Calculated results with some random noise added

Task: estimate the approximate HSE06 result for a substitutional Sn impurity paired with H in an interstitial position in diamond-cubic germanium (Fd-3m).
Answer: E$_{c}$ − ε(+/−) 0.78 eV

Task: estimate the approximate HSE06 result for Te-site N paired with Te-site N in cubic zinc telluride.
Answer: binding energy E$_{b}$ (N$_{Te}$ (q = -1) + N$_{Te}$ (q = -1) → (N$_{Te}$–N$_{Te}$) (q = -2), energy released on pairing) -0.92 eV

Task: estimate the approximate HSE06 result for Ge on Si's site next to interstitial Si in diamond cubic Si (Fd-3m).
Answer: E$_{c}$ − ε(0/−) -0.22 eV

Q: What does approximate HSE06 give for B on Si's site next to a vacancy of Si in zinc-blende SiGe (F-43m) (an ordered alloy) (remark: B_Si–v_Si(-3) can rearrange into a lower defect; B_Si–v_Si can rearrange into a lower defect; B_Si(-1) can rearrange into a lower defect)?
A: The binding energy E$_{b}$ (B$_{Si}$ (q = -1) + V$_{Si}$ (q = -2) → (B$_{Si}$–V$_{Si}$) (q = -3), energy released on pairing) is -0.17 eV.

Q: What does approximate HSE06 give for W-site Re paired with a W-site vacancy in 2H-tungsten(IV) selenide (remark: the donor level of Re_W is probably too deep)?
A: The binding energy E$_{b}$ (neutral pair from neutral constituents, energy released on pairing) is 1.41 eV.

Q: What does approximate HSE06 give for C on O's site next to W on In's site in bixbyite In2O3 (Ia-3) (remark: C_O–W_In(+7) has rearranged away from the named sites; the host may rearrange around C_O–W_In(+7); C_O–W_In(+7) may not be converged; the host may rearrange around C_O(+4); a level of C_O–W_In may be missing)?
A: The binding energy E$_{b}$ (C$_{O}$ (q = +4) + W$_{In}$ (q = +3) → (C$_{O}$–W$_{In}$) (q = +7), energy released on pairing) is -3.74 eV.

Q: What does approximate HSE06 give for Mg on Al's site next to a vacancy of Al in wurtzite AlN (P63mc) (remark: Mg_Al–v_Al can rearrange into a lower defect; v_Al can rearrange into a lower defect)?
A: The binding energy E$_{b}$ (Mg$_{Al}$ (q = -1) + V$_{Al}$ (q = -1) → (Mg$_{Al}$–V$_{Al}$) (q = -2), energy released on pairing) is -0.4 eV.

Task: estimate the approximate HSE06 result for Si-site P paired with a Hf-site vacancy in zircon-type hafnium orthosilicate (remark: P_Si–v_Hf can rearrange into a lower defect; v_Hf(-4) may not be converged).
Answer: binding energy E$_{b}$ (P$_{Si}$ (q = +1) + V$_{Hf}$ (q = -4) → (P$_{Si}$–V$_{Hf}$) (q = -3), energy released on pairing) 2.1 eV

Task: estimate the approximate HSE06 result for Hf-site Lu paired with Hf-site Sn in monoclinic hafnium dioxide.
Answer: binding energy E$_{b}$ (Lu$_{Hf}$ (q = 0) + Sn$_{Hf}$ (q = 0) → (Lu$_{Hf}$–Sn$_{Hf}$) (q = 0), energy released on pairing) 0.11 eV

Task: estimate the approximate HSE06 result for Sr-site La paired with H in an interstitial position in tetragonal strontium titanium oxide (remark: sensitive to the host's soft mode; the perfect host can distort, which the reference lacks).
Answer: binding energy E$_{b}$ (neutral pair from neutral constituents, energy released on pairing) -0.41 eV

Task: estimate the approximate HSE06 result for N-site P paired with H in an interstitial position in hexagonal gallium(III) nitride.
Answer: binding energy E$_{b}$ (P$_{N}$ (q = 0) + H$_{i}$ (q = -1) → (P$_{N}$–H$_{i}$) (q = -1), energy released on pairing) 0.43 eV

Task: estimate the approximate HSE06 result for B on C's site next to S on C's site in C (Fd-3m).
Answer: binding energy E$_{b}$ (neutral pair from neutral constituents, energy released on pairing) 5.82 eV